Estimated by a model fitted to DFT

crystal, symmetry, case, theory, migration barrier [eV]
β-silicon nitride, -, "manganese diffusing interstitially, 3+ charge state", estimated DFT-r2SCAN, 0.24
HfZrO4, Pc, "Fe migration by the interstitial mechanism, ordered ferroelectric, charge +2", surrogate DFT-r2SCAN, 2.17
3C-silicon carbide, -, "gold diffusing interstitially, 1- charge state", surrogate DFT-r2SCAN, 1.74
ZnTe (zinc telluride), -, "zinc-vacancy-assisted migration of zinc-site tin, neutral charge state", surrogate DFT-HSE06, 1.54
Si (silicon), -, "silicon-vacancy-assisted migration of silicon-site hydrogen, 1- charge state", surrogate DFT-HSE06, 1.94
rutile germanium dioxide, -, "germanium-vacancy-assisted migration of germanium-site indium, 5- charge state", ML-estimated DFT-HSE06, 2.46
Si2N2O, Cmc21, "In migration by the interstitial mechanism, orthorhombic, charge +3", ML-estimated DFT-HSE06, 0.96
ZnO (zinc oxide), -, "oxygen-vacancy-assisted migration of oxygen-site phosphorus, 1- charge state", surrogate DFT-r2SCAN, 2.85
GaP (gallium phosphide), -, "nitrogen diffusing interstitially, 1- charge state", estimated DFT-r2SCAN, 1.31
bulk 2H-tungsten diselenide, -, "calcium diffusing interstitially, 2+ charge state", ML-DFT-HSE06, 1.43
bixbyite yttrium oxide, -, "manganese diffusing interstitially, 4+ charge state", ML-DFT-r2SCAN, 1.72
Ge (germanium), -, "chromium diffusing interstitially, neutral charge state", ML-DFT-HSE06, 0.54
bixbyite scandium oxide, -, "sulfur diffusing interstitially, 2+ charge state", surrogate DFT-r2SCAN, 1.57
ordered zinc blende Si₀.₅Ge₀.₅, -, "boron diffusing interstitially, 3+ charge state", ML-DFT-HSE06, 0.63
zinc blende ZnS, -, "vanadium diffusing interstitially, neutral charge state", ML-estimated DFT-r2SCAN, 1.1
θ-alumina, -, "gold diffusing interstitially, 3+ charge state", ML-predicted DFT-r2SCAN, 1.11